Estimates from a network trained on simulations for materials that may not exist (not simulated directly):

compound; symmetry; system; theory; formation energy [eV]
ScZrC; F-43m, no. 216; neutral C vacancy, C-rich; ML-r2SCAN meta-GGA; 2.7
silver iron oxide (AgFeO2); Pna2_1, no. 33; neutral Ag vacancy, Ag-rich; ML-r2SCAN meta-GGA; 1.0